Within ML-r2SCAN with HSE06's shift, glassy As₄₅S₁₁Te₄₄ (remark: a learned potential made the glass; this method failed a lab check) is found to have an estimated Tauc gap of 0.78 eV.
glassy Si₀.₆₄Ge₀.₂₁Al₀.₁₅O₁.₉₂₅ was studied in ML-r2SCAN with HSE06's shift (remark: a learned potential made the glass; this method failed a lab check), where its estimated Tauc gap equals 5.73 eV.
glassy Zr₀.₈₂Y₀.₁₈OxNy (N/(N+O) = 0.36) was studied in ML-r2SCAN with HSE06's shift (remark: a learned potential made the glass; this method failed a lab check), where its estimated Tauc gap equals 3.27 eV.
glassy Zn₀.₇Si₀.₂₁W₀.₀₉O₁.₃₉ was studied in ML-r2SCAN with HSE06's shift (remark: a learned potential made the glass; this method failed a lab check), where its estimated Tauc gap equals 3.69 eV.
Within ML-r2SCAN with HSE06's shift, glassy Ga₁₀Sb₁₉Se₄₅Te₂₆ (remark: a learned potential made the glass; this method failed a lab check) is found to have an estimated Tauc gap of 0.92 eV.
glassy Ti₀.₄₁W₀.₃₁Zn₀.₂₈O₂.₀₃ was studied in ML-r2SCAN with HSE06's shift (remark: a learned potential made the glass; this method failed a lab check), where its estimated Tauc gap equals 4.07 eV.
glassy Si₀.₉₁Bi₀.₀₉O₁.₉₅₅ was studied in ML-r2SCAN with HSE06's shift (remark: a learned potential made the glass; this method failed a lab check), where its estimated Tauc gap equals 5.61 eV.
glassy As₁₇Sb₁₂Se₇₁ was studied in ML-r2SCAN with HSE06's shift (remark: a learned potential made the glass; this method failed a lab check), where its estimated Tauc gap equals 1.38 eV.
amorphous Ge42Al5Te35Se18 was studied in ML-r2SCAN with HSE06's shift (remark: a learned potential made the glass; this method failed a lab check), where its estimated Tauc gap equals 0.57 eV.
glassy Ge₁₄In₂₉Te₅₇ was studied in ML-r2SCAN with HSE06's shift (remark: a learned potential made the glass; this method failed a lab check), where its estimated Tauc gap equals 0.69 eV.
Within ML-r2SCAN with HSE06's shift, glassy Hf₀.₉₂Sr₀.₀₈OxNy (N/(N+O) = 0.17) (remark: a learned potential made the glass; this method failed a lab check) is found to have an estimated Tauc gap of 4.06 eV.
Within ML-r2SCAN with HSE06's shift, glassy Hf₀.₆₈Sr₀.₂₉La₀.₀₃O₁.₆₉₅ (remark: a learned potential made the glass; this method failed a lab check) is found to have an estimated Tauc gap of 5.51 eV.